# Estimates from a network trained on simulations for possibly hypothetical materials (not calculations)

(Al₂O₃)₀.₈₁(B₂O₃)₀.₁₉ glass; ML-r2SCAN+rVV10 (remark: a learned potential made the glass); Young's modulus 143 GPa
Mo₃B₂(201)/ZnAl₂O₄(100) stack; ML-r2SCAN+rVV10 with HSE06 band edges (remark: this method failed a lab check); electron barrier 2.28 eV
CsHf3SnBi4 (P6/mmm); ML-r2SCAN; estimated band gap 0.00 eV
NbN/ZnO(000-1); ML-r2SCAN with HSE06 band edges (remark: this method failed a lab check); electron barrier 0.11 eV
(NO)(PF₆) (#4), (10-1) surface, from the bulk band edges; ML-r2SCAN+rVV10; ionization potential 9.85 eV
lithium zirconium zinc nitride (Li₆Zr₃Zn₆N₁₀) (#107); ML-r2SCAN; electron effective mass 0.55 m_e
potassium cerium fluoride (K₃CeF₇) (#162); ML-r2SCAN+rVV10; electron effective mass 48 m_e
silver cadmium palladium oxide (Ag₂Cd₅PdO₈) (#139); ML-r2SCAN; shear modulus 37.0 GPa
(Ga₂O₃)₀.₅₄₆(Al₂O₃)₀.₃₀₆(HfO₂)₀.₁₄₈ glass; ML-r2SCAN (remark: a learned potential made the glass); static dielectric constant 11.1
Ta-Ga compound TaGa₃ (#139), (112) surface; ML-r2SCAN; adsorption energy of H by r2SCAN -0.49 eV
Y-Ga-Co-Cu compound Y₇Ga₂₅Co₁₁Cu (#63); ML-r2SCAN; formation energy -0.44 eV/atom
Al₂O₃(100) (β-gallia type) with a Na(110) overlayer; ML-r2SCAN+rVV10 with HSE06 band edges; electron barrier 1.17 eV
aluminum selenide (Al₅Se₂) (#15), (112) surface; ML-RPBE; adsorption energy of N by RPBE -1.12 eV
Ho₂CuGe₄O₁₂ (#2), O vacancy; ML-r2SCAN with HSE06 band edges (remark: further charges may be stable; 4f levels left out); transition level above valence band (+1/0) 2.04 eV
Zr2IrPt5 (P4mm), (001) surface; ML-r2SCAN; surface energy 2.16 J/m2
amorphous In76Ge17W7 oxide; ML-r2SCAN (remark: a learned potential made the glass); static dielectric constant 15.3
nickel rhodium titanium oxide (Ni₈Rh₁₅TiO₃₂) (#1); ML-r2SCAN+U; bulk modulus 189 GPa
lutetium scandium oxide (LuSc₃O₆) (#166); ML-r2SCAN; bulk modulus 172 GPa
copper manganese oxide (CuMnO₂) (#12); ML-r2SCAN (remark: without LO-TO splitting); highest zone-center phonon 667 cm-1
barium platinum vanadium oxide (BaPtV₂O₈) (#164); ML-r2SCAN; shear modulus 26.8 GPa
Sc-Fe-Ag compound Sc₃FeAg (#121); ML-PBEsol; resistivity at 300 K 105 μΩ cm
indium manganese antimonide (InMn₃Sb) (#9); ML-r2SCAN+rVV10; bulk modulus 57 GPa
Cu2ZnSnTe2Se2 (C2); ML-r2SCAN+rVV10; bulk modulus 60 GPa
Fddd TiGe2(111) on R-3m MgCN2(01-12); ML-r2SCAN+rVV10 (remark: this method failed a lab check); work of separation 0.38 J/m²
CsIO₄ (#141); ML-r2SCAN; formation energy -0.66 eV/atom
AlAs/AlGaAs (Al fraction 0.0625) heterojunction on a (001) In₀.₇₅Al₀.₂₅P substrate; ML-HSE06 + spin-orbit coupling (remark: this method failed a lab check); hole barrier from the first layer into the second -0.55 eV
MoRe electrode on ZrO₂; ML-r2SCAN (remark: a learned potential made the glass); unrelaxed work of separation 3.01 J/m²
Be-In-Pd-Pt compound Be₁₂In₂Pd₃Pt (#63); ML-r2SCAN; bulk modulus 140 GPa
Si₂Se₃S (#8), Al-for-Si substitution; ML-DD-RSH-CAM (remark: further charges may be stable); transition level above valence band (0/-1) 1.08 eV
AlP/GaAs0.375P0.625 on AlAs0.25P0.75(110); ML-HSE06 + spin-orbit coupling (remark: this method failed a lab check); hole barrier from the first layer into the second -0.81 eV
scandium lead nitride (Sc₃PbN) (#221); ML-r2SCAN+rVV10; estimated band gap 0.00 eV
NaLiBr₂F₁₂ (#2); ML-r2SCAN; static dielectric constant 5.84